Rough figures, taken from calculations and perturbed at random.

Within approximate HSE, the (7+/5+) thermodynamic transition level below the conduction band edge for S on O's site next to Y on Hf's site in monoclinic HfO2 (P21/c) (remark: S_O–Y_Hf(+7) may not be converged; the host may rearrange around S_O–Y_Hf(+5); S_O–Y_Hf(+5) may not be converged; a level of S_O–Y_Hf may be missing) comes to 4.73 eV.
For monolayer BN stacked on monolayer WTeSe, approximate r2SCAN+rVV10 with HSE06 band edges gives the conduction band discontinuity ΔEc (positive if higher in BN) as about 3.01 eV.
The approximate HSE06 + spin-orbit coupling result for the conduction band discontinuity ΔEc (positive if higher in Zn0.9375Mg0.0625Se0.4375Te0.5625) of the MgTe0.5625S0.4375–Zn0.9375Mg0.0625Se0.4375Te0.5625 heterointerface (substrate: GaSb(001)) is -0.77 eV.
Next is the N-S pair (N_O–S_O) in zincite (OZn) (remark: N_O–S_O can rearrange into a lower defect), where approximate HSE puts the (0/1−) thermodynamic transition level below the conduction band edge at about 0.57 eV.
Approximate r2SCAN (Ansatz, on a learned potential's structure, grain ang: 15, mesh ang: 32, relaxed ang: 10) GB segregation energy E_seg per defect for Rh Σ11(113) GB + Si (interstitial, site 1): -0.24 eV.
For Al-vacancy-assisted migration of Al-site Ga in zinc-blende AlAs (F-43m, q = -3), the highest transition state energy for dopant hopping at the approximate HSE level of theory is about 1.8 eV.
If approximate HSE06 + spin-orbit coupling is used for the ZnTe0.375S0.625–In0.0625Al0.125Ga0.8125As heterointerface (substrate: Ge(110)) (remark: this method failed a lab check: barrier for electrons), the resulting conduction band discontinuity ΔEc (positive if higher in In0.0625Al0.125Ga0.8125As) is about -0.09 eV.
Property: highest transition state energy for dopant hopping; system: Al-vacancy-assisted migration of Al-site Mg in zinc-blende AlAs (F-43m, q = -4) (remark: The guest and the vacancy have formal charges of one sign, so they may repel, and be kept together only by the definition; In r2SCAN a form with the empty site further from the guest, or the host further rearranged, lies up to 0.3 eV below the lowest compact form; The r2SCAN search in 216 sites also met a path whose top is at only about 1.5 eV); approximate r²SCAN value: about 1.2 eV.
Within approximate r²SCAN, the lowest energy found at a separation of 4.54 Å relative to the nearest-neighbor pair (charge state 0) for the C-Ge pair (C_N–Ge_Ga) in alpha-GaN comes to about 0.82 eV.
The approximate r2SCAN+rVV10 with HSE06 band edges valence band discontinuity ΔEv (positive if higher in WSe2) for monolayer MgI2 stacked on monolayer WSe2 (remark: this method failed a lab check: barrier for holes) is 1.3 eV.
In the case of the Al-Sb pair (Al_Sn–Sb_Sn) in rutile O2Sn, the Eb (neutral pair from neutral constituents, positive means attraction) from approximate HSE is 2.9 eV.
With exchange and correlation described by approximate dielectric-dependent hybrid + spin-orbit coupling, the valence band discontinuity ΔEv (positive if higher in PbSn0.5Ti0.5O3) for the PbTi0.5Sn0.5O3–Bi0.5La0.5ScO3 heterointerface (substrate: KSbO3(001)) is about -0.2 eV.
We consider the Ga-Si pair (Ga_Hf–Si_Hf) in ordered Hf0.5Zr0.5O2 (Pc, an ordered alloy), for which the approximate PBE0 Eb (Ga_Hf[1−] + Si_Hf[0] -> (Ga_Hf-Si_Hf)[1−], positive means attraction) is 0.73 eV.
For reference, the approximate HSE segregation energy from bulk Si0.75Ge0.25 for Tl_Ge or Tl_Si at the Si0.75Ge0.25/Si(001) interface (1.69×10¹⁴ per cm²) (remark: the alloy is an ordered stand-in) is about 0.07 eV.
